Approximate values from a learned model for possibly hypothetical materials (not calculations):

## amorphous Al-B-Si-P-O (cation ratio Al:B:Si:P = 36:36:21:7)
ML-r²SCAN with HSE06's shift results
remark: a learned potential made the glass; this method failed a lab check
estimated Tauc gap: 7.04 eV

## amorphous Al49Ta32Mg19 oxide
ML-r²SCAN with HSE06's shift results
remark: a learned potential made the glass; this method failed a lab check
estimated Tauc gap: 5.06 eV

## amorphous barium-germanium-sulfur (44 at.% Ba, 35 at.% Ge and 21 at.% S)
ML-r²SCAN with HSE06's shift results
remark: a learned potential made the glass; this method failed a lab check
estimated Tauc gap: 1.77 eV

## amorphous Si55B33Y12 oxide
ML-r²SCAN with HSE06's shift results
remark: a learned potential made the glass; this method failed a lab check
estimated Tauc gap: 6.88 eV

## amorphous Al-Zr-Hf-O (cation ratio Al:Zr:Hf = 46:29:25)
ML-r²SCAN with HSE06's shift results
remark: a learned potential made the glass; this method failed a lab check
estimated Tauc gap: 5.45 eV

## amorphous Ni85Ti15 oxide
ML-r²SCAN with HSE06's shift results
remark: a learned potential made the glass; this method failed a lab check
estimated Tauc gap: 4.01 eV

## amorphous W-In-Si-Ta-O (cation ratio W:In:Si:Ta = 49:21:20:10)
ML-r²SCAN with HSE06's shift results
remark: a learned potential made the glass; this method failed a lab check
estimated Tauc gap: 4.25 eV

## amorphous lanthanum-germanium-selenium (23 at.% La, 32 at.% Ge and 45 at.% Se)
ML-r²SCAN with HSE06's shift results
remark: a learned potential made the glass; this method failed a lab check
estimated Tauc gap: 1.49 eV

## amorphous Hf73Al18Zr9 oxide
ML-r²SCAN with HSE06's shift results
remark: a learned potential made the glass; this method failed a lab check
estimated Tauc gap: 5.46 eV

## amorphous Ca/P-doped Al2O3 (18 cation % Ca and 6 cation % P)
ML-r²SCAN with HSE06's shift results
remark: a learned potential made the glass; this method failed a lab check
estimated Tauc gap: 5.76 eV

## amorphous Si30.2B8.5O37.4N23.9
ML-r²SCAN with HSE06's shift results
remark: a learned potential made the glass; this method failed a lab check
estimated Tauc gap: 5.28 eV

## amorphous germanium-tellurium-selenium (25 at.% Ge, 23 at.% Te and 52 at.% Se)
ML-r²SCAN with HSE06's shift results
remark: a learned potential made the glass; this method failed a lab check
estimated Tauc gap: 1.19 eV

## amorphous Si73Al20B7 oxynitride with 52% N
ML-r²SCAN with HSE06's shift results
remark: a learned potential made the glass; this method failed a lab check
estimated Tauc gap: 5.12 eV

## amorphous Nb-W-B-O (cation ratio Nb:W:B = 53:40:7)
ML-r²SCAN with HSE06's shift results
remark: a learned potential made the glass; this method failed a lab check
estimated Tauc gap: 4.03 eV

## amorphous Si-W-Y-O (cation ratio Si:W:Y = 65:25:10)
ML-r²SCAN with HSE06's shift results
remark: a learned potential made the glass; this method failed a lab check
estimated Tauc gap: 4.55 eV

## amorphous Nb57B43 oxide
ML-r²SCAN with HSE06's shift results
remark: a learned potential made the glass; this method failed a lab check
estimated Tauc gap: 4.33 eV

## amorphous B45.3O28.5N26.3
ML-r²SCAN with HSE06's shift results
remark: a learned potential made the glass; this method failed a lab check
estimated Tauc gap: 5.14 eV

## amorphous Zr3S7
ML-r²SCAN with HSE06's shift results
remark: a learned potential made the glass; this method failed a lab check
estimated Tauc gap: 2.46 eV

## amorphous Al40.3Ca7.7O19.8N32.2
ML-r²SCAN with HSE06's shift results
remark: a learned potential made the glass; this method failed a lab check
estimated Tauc gap: 3.98 eV

## amorphous silicon-arsenic-tellurium (25 at.% Si, 13 at.% As and 62 at.% Te)
ML-r²SCAN with HSE06's shift results
remark: a learned potential made the glass; this method failed a lab check
estimated Tauc gap: 1.00 eV

## amorphous Sb38Ge9Se36S17
ML-r²SCAN with HSE06's shift results
remark: a learned potential made the glass; this method failed a lab check
estimated Tauc gap: 1.15 eV

## amorphous Ta55Zr24Al21 oxide
ML-r²SCAN with HSE06's shift results
remark: a learned potential made the glass; this method failed a lab check
estimated Tauc gap: 4.82 eV

## amorphous tin-germanium-sulfur (18 at.% Sn, 35 at.% Ge and 47 at.% S)
ML-r²SCAN with HSE06's shift results
remark: a learned potential made the glass; this method failed a lab check
estimated Tauc gap: 0.88 eV

## amorphous Hf73Ge15Al12 oxide
ML-r²SCAN with HSE06's shift results
remark: a learned potential made the glass; this method failed a lab check
estimated Tauc gap: 5.39 eV

## amorphous Mg-Zr-Na-O (cation ratio Mg:Zr:Na = 47:33:20)
ML-r²SCAN with HSE06's shift results
remark: a learned potential made the glass; this method failed a lab check
estimated Tauc gap: 5.19 eV

## amorphous Sr-P-O (cation ratio Sr:P = 75:25)
ML-r²SCAN with HSE06's shift results
remark: a learned potential made the glass; this method failed a lab check
estimated Tauc gap: 4.95 eV

## amorphous Ge26Te39S35
ML-r²SCAN with HSE06's shift results
remark: a learned potential made the glass; this method failed a lab check
estimated Tauc gap: 0.91 eV

## amorphous Ge57Sb17Se17Te9
ML-r²SCAN with HSE06's shift results
remark: a learned potential made the glass; this method failed a lab check
estimated Tauc gap: 0.35 eV

## amorphous Ta-Ca-B-O (cation ratio Ta:Ca:B = 62:25:13)
ML-r²SCAN with HSE06's shift results
remark: a learned potential made the glass; this method failed a lab check
estimated Tauc gap: 4.87 eV

## amorphous Al-Hf-Nb-O (cation ratio Al:Hf:Nb = 52:41:7)
ML-r²SCAN with HSE06's shift results
remark: a learned potential made the glass; this method failed a lab check
estimated Tauc gap: 4.55 eV

## amorphous Si-B-Li-O (cation ratio Si:B:Li = 73:22:5)
ML-r²SCAN with HSE06's shift results
remark: a learned potential made the glass; this method failed a lab check
estimated Tauc gap: 8.00 eV

## amorphous titanium-arsenic-selenium (24 at.% Ti, 15 at.% As and 61 at.% Se)
ML-r²SCAN with HSE06's shift results
remark: a learned potential made the glass; this method failed a lab check
estimated Tauc gap: 1.56 eV